Surrogate-model predictions for possibly hypothetical materials (not first-principles results).

| Crystal | Symmetry | Theory | Remark | Result |
|---|---|---|---|---|
| VRbCs<sub>2</sub>F<sub>6</sub> | R-3m | ML-r²SCAN+U and HSE06 | - | total (electronic + ionic) dielectric constant 7.2 |
| Se(10-10)/Pb<sub>2</sub>O<sub>3</sub>(10-1) stack | - | ML-r²SCAN+rVV10 with HSE06 band edges | - | valence-band edge of the film above that of the substrate 1.04 eV |
| MnMgSiO<sub>5</sub> | P-1 | ML-r²SCAN+U and HSE06 | - | optical dielectric constant 4.30 |
| LuPF<sub>6</sub> | R-3m | ML-r²SCAN | without LO-TO splitting | top zone-centre optical mode 703 cm^-1 |